Within ML-r2SCAN, Y3Mg2Pt4 (P-3m1) is found to have a sunlight absorbed by an opaque piece of 37.5 %.
Mg2 N4 V1 Zr1 (P2/m) was studied in ML-r2SCAN, where its interband ε2 (1 eV) equals 1.57.
As4 O12 Pb1 (R-3) was studied in ML-r2SCAN, where its zero point energy equals 79 meV/atom.
Within ML-r2SCAN, Au2 O5 Pt1 (P2_1/m) is found to have a mean sound speed of 2.09 km/s.
Nitrogen substituting for sulfur in strontium indium sulfide (Fddd) was studied in ML-HSE06 (remark: further charges may be stable), where its transition level below conduction band (0/-1) equals 1.95 eV.
Aluminum substituting for magnesium in magnesium germanide (Fm-3m) (growth conditions giving the lowest defect formation energy) was studied in ML-r²SCAN with HSE06 band edges (remark: further charges may be stable), where its formation energy with Fermi level at valence band top (charge 0) equals 0.44 eV.
Within ML-r²SCAN+rVV10, C12H12N10NiO4Se2 (P-1) is found to have an electron density of states mass of 8.1 m_e.
C6 Fe1 Mn2 N6 Na1 (P2_1/c) was studied in ML-r2SCAN, where its log moment slope with log volume equals 0.12.